All values below are estimates from a machine-learned model of what the named method would give, not calculations or measurements. Some random noise has been added.

We consider the interface between Co(0001) and tetragonal zirconia-structured ZrO2(101) containing 4.4 atoms of oxygen per square nanometre (remark: this method failed a lab check: a work of adhesion's change between two substrates), for which the ML-estimated r2SCAN+rVV10 relaxed work of separation is 1.1 J/m².
According to ML-estimated r2SCAN, the relaxed film-substrate work of separation for a film of Sb(0001) on Si-terminated W5Si3(110) with fluorine at 13.4 atoms per nm² at the interface (remark: not checked against measurements) equals 0.1 J/m².
If ML-estimated r2SCAN+rVV10 is used for polar orthorhombic hafnia-structured ZrO2(210) covered first with hydrogen at a coverage of 3/4 ML and then with Sn(100) (remark: this method failed a lab check: a work of adhesion's change between two substrates), the resulting relaxed work of separation is 0.60 J/m².
For the vacancy-dopant cluster NAl3V in diamond cubic silicon, the total binding energy (energy released on assembling the neutral cluster from isolated neutral defects) expected from ML-estimated HSE06 is 5.85 eV.
For reference, the ML-estimated HSE06 binding energy for neutral defects (positive means attraction) for a fluorine-for-oxygen substitution adjacent to a molybdenum-for-beryllium substitution (F_O–Mo_Be) in wurtzite BeO is about 0.9 eV.
We consider Ir(001) deposited over sulfur at 11.4 atoms per nm² on RuB2(110) (remark: not checked against measurements), for which the ML-estimated r2SCAN work of adhesion (energy per area to part the interface into relaxed surfaces, leaving the impurity where the energy is lower) is about 1.05 J/m².
The short answer is that the ML-estimated HSE06 binding energy (positive if they attract) (between neutral defects) for the Au_W–Ru_i complex in 2H-WSe2 is about 1.6 eV.
Question: For a complex of a molybdenum interstitial and chlorine substituting for arsenic in gallium arsenide, what is the binding energy Eb for neutral pair from neutral constituents (> 0 is attractive) in ML-estimated HSE06? Answer: 0.5 eV.
